Surrogate-model predictions

formula & functional & remark & work of separation [J/m²] \\
\hline
Ni3P(100) on a Cr(100) substrate & surrogate r²SCAN+rVV10 & - & 3.83 \\
NdMg2(110) on a NaInSe2(10-14) substrate & surrogate r²SCAN+rVV10 & this method failed a lab check: work of separation & 1.6 \\
CoAl(111) on an AlB2-type YSi2(11-20) substrate & surrogate r²SCAN+rVV10 & - & 4.12 \\
AgInTe2(110) on a RuSi(110) substrate & surrogate r²SCAN+rVV10 & - & 1.63 \\
Re(0001)/GeO2(100) (rutile structure) & surrogate r²SCAN+rVV10 & this method failed a lab check: a work of adhesion's change between two substrates & 1.71 \\
Cu(100) on a SrCl2(111) substrate & surrogate r²SCAN+rVV10 & this method failed a lab check: work of separation & 0.47 \\
P4/mmm BaNb4O6(001) on Pnnm PtO2(100) & surrogate r²SCAN+rVV10 & this method failed a lab check: work of separation & 3.13 \\
PtSi(011) on a ZnAs(001) substrate & surrogate r²SCAN+rVV10 & this method failed a lab check: work of separation & 1.61 \\
Pt2B(10-10) on a LiPb(11-20) substrate & surrogate r²SCAN+rVV10 & - & 2.01 \\
BaMoO3(100) on a ScSe(100) substrate & surrogate r²SCAN+rVV10 & - & 1.78 \\
Fm-3m SnF3(100) on P63/mmc BaAgP(10-10) & surrogate r²SCAN+rVV10 & - & 0.85 \\
CuAu(110) on a Cr2O3(0001) substrate & surrogate r²SCAN+rVV10 & this method failed a lab check: work of separation & 1.51 \\
Pm-3m PrCd(111) on Fm-3m Co2FeAl(100) & surrogate r²SCAN+rVV10 & - & 3.18 \\
YAg(100) on a CaAgAs(10-10) substrate & surrogate r²SCAN+rVV10 & this method failed a lab check: work of separation & 2.53 \\
LaPt2(111) on a ScPt(111) substrate & surrogate r²SCAN+rVV10 & - & 2.63 \\
Tm(10-11) on a Hf2Si(001) substrate & surrogate r²SCAN+rVV10 & - & 3.32 \\
Co2MnSi(110) on a Zr3Al3C5(0001) substrate & surrogate r²SCAN+rVV10 & - & 3.07 \\
P63/mmc Zn(0001) on I4/mcm Ir3Si(110) & surrogate r²SCAN+rVV10 & - & 3.94 \\
ThNi2(10-10) on a LaH2(110) substrate & surrogate r²SCAN+rVV10 & - & 2.86 \\
Ta3B2(110) on a Rh2P(110) substrate & surrogate r²SCAN+rVV10 & - & 4.43 \\
NiSi(001) on a ZrB2(11-20) substrate & surrogate r²SCAN+rVV10 & - & 3.73 \\
FePt(101) on a CaZrO3(100) substrate & surrogate r²SCAN+rVV10 & this method failed a lab check: work of separation & 1.29 \\
TbZn(100) on a ZrPtGe(100) substrate & surrogate r²SCAN+rVV10 & - & 3.38 \\
Nb(110)/ReB2(10−10) (rhenium diboride structure) & surrogate r²SCAN+rVV10 & this method has passed no lab check, and failed one on pairs that react & 5.44 \\